# Predictions of a model fitted to DFT for materials that may not exist (not calculations)

Calculations on Mg6Al2ZnIn [P42/m] with ML-r²SCAN yield a Q_LSP (−ε′/ε″) at 633 nm of 1.57.
With ML-r²SCAN, we obtain for Ca3Ag4Ga2 [C2/m] a Q_LSP (−ε′/ε″) at 633 nm of 0.69.
Calculations on CaMg5Ag7Sn2Hg [R-3] with ML-r²SCAN yield a Q_LSP (−ε′/ε″) at 633 nm of 0.43.
Calculations on RhAuInAl [P4mm] with ML-r²SCAN yield a Q_LSP (−ε′/ε″) at 633 nm of 0.46.